Machine-learning estimates, not calculations

- Si, migration of the Ge interstitial, q = +1: estimated hybrid DFT (HSE06) migration barrier 0.75 eV
- Ga2O3 (C2/m), Cd migration by the interstitial mechanism, β-phase, charge +2: ML-predicted DFT (r2SCAN) migration barrier 0.58 eV
- Ni, vacancy-mediated Fe diffusion on the Ni sublattice: ML-DFT (r2SCAN) migration barrier 1.2 eV
- rutile SnO2 (P42/mnm), migration of the W interstitial, q = +1: ML-estimated DFT (r2SCAN) migration barrier 1.23 eV
- Se1 Zn1, migration of the Ge interstitial, q = -2: ML-DFT (r2SCAN) migration barrier 1.02 eV
- wurtzite BeO (P63mc), migration of the Se interstitial, q = 0: estimated DFT (r2SCAN) migration barrier 1.58 eV
- Mg1 O1, migration of the Re interstitial, q = +2: ML-predicted DFT (r2SCAN) migration barrier 1.22 eV
- O1 Zn1, migration of the B interstitial, q = -1: ML-DFT (r2SCAN) migration barrier 1.3 eV
- Ru, vacancy-mediated Cu diffusion on the Ru sublattice: ML-predicted DFT (r2SCAN) migration barrier 2.08 eV
- TiO2 (I41/amd), Y migration by the vacancy mechanism, anatase, on Ti's site, paired with a vacancy of Ti, charge -5: ML-predicted hybrid DFT (HSE06) migration barrier 2.47 eV
- rhombohedral LiTaO3 (R3c), vacancy-mediated S diffusion on the O sublattice, q = 0: ML-hybrid DFT (HSE06) migration barrier 3.58 eV
- C (Fd-3m), Si migration by the interstitial mechanism, diamond-cubic, charge -2: ML-predicted DFT (r2SCAN) migration barrier 2.8 eV
- 4H-SiC (P63mc), vacancy-mediated Mg diffusion on the C sublattice, q = +2: ML-estimated DFT (r2SCAN) migration barrier 4.95 eV
- InGaZnO4 (P2/m), Si migration by the interstitial mechanism, ordered crystalline, charge +2: ML-predicted hybrid DFT (HSE06) migration barrier 1.4 eV
- HfSiO4 (I41/amd), C migration by the interstitial mechanism, zircon-type, charge 0: surrogate DFT (r2SCAN) migration barrier 1.67 eV
- bulk 2H-WSe2 (P63/mmc), migration of the Fe interstitial, q = 0: ML-DFT (r2SCAN) migration barrier 1.03 eV
- Y2O3 (Ia-3), S migration by the interstitial mechanism, bixbyite, charge 0: ML-DFT (r2SCAN) migration barrier 1.18 eV
- tetragonal ZrO2 (P42/nmc), migration of the Nb interstitial, q = +2: ML-predicted DFT (r2SCAN) migration barrier 2.35 eV
- hexagonal BN (P63/mmc), migration of the Pd interstitial, q = +1: surrogate DFT (r2SCAN) migration barrier 0.24 eV
- cuprite Cu2O (Pn-3m), migration of the B interstitial, q = -1: ML-predicted DFT (r2SCAN) migration barrier 1.23 eV
- InGaAs2 (P-4m2), Hf migration by the interstitial mechanism, ordered zinc-blende, charge +1: ML-predicted hybrid DFT (HSE06) migration barrier 1.25 eV
- rhombohedral YOF (R-3m), migration of the C interstitial, q = +2: ML-hybrid DFT (HSE06) migration barrier 1.23 eV
- AlN (P63mc), Mo migration by the vacancy mechanism, wurtzite, on Al's site, paired with a vacancy of Al, charge -3: surrogate DFT (r2SCAN) migration barrier 2.8 eV
- Ga1 P1, vacancy-mediated Te diffusion on the P sublattice, q = -2: ML-estimated hybrid DFT (HSE06) migration barrier 3.4 eV
- ZnTe (F-43m), Mo migration by the interstitial mechanism, zinc-blende, charge +2: estimated hybrid DFT (HSE06) migration barrier 1.11 eV
- C54 TiSi2 (Fddd), vacancy-mediated Mg diffusion on the Si sublattice: ML-DFT (r2SCAN) migration barrier 1.19 eV
- Cd1 Te1, vacancy-mediated S diffusion on the Te sublattice, q = 0: estimated DFT (r2SCAN) migration barrier 1.59 eV
- zinc-blende ZnS (F-43m), migration of the Pd interstitial, q = 0: ML-predicted DFT (r2SCAN) migration barrier 0.57 eV
- HfO2 (P21/c), C migration by the vacancy mechanism, monoclinic, on O's site, paired with a vacancy of O, charge -2: estimated DFT (r2SCAN) migration barrier 3.25 eV
- zircon-type ZrSiO4 (I41/amd), migration of the S interstitial, q = +2: ML-estimated hybrid DFT (HSE06) migration barrier 1.44 eV
- fluorite-type CaF2 (Fm-3m), migration of the In interstitial, q = +3: estimated hybrid DFT (HSE06) migration barrier 2.03 eV
- θ-Al2O3 (C2/m), vacancy-mediated Te diffusion on the O sublattice, q = 0: estimated hybrid DFT (HSE06) migration barrier 4.45 eV